Predictions of a model fitted to DFT for materials that may not exist:

crystal & symmetry & method & remark & top zone-centre optical mode [1/cm] \\
\hline
Hf3Zr6Ga3Rh2C5 & P-4m2 & ML-DFT-r2SCAN & without LO-TO splitting & 608 \\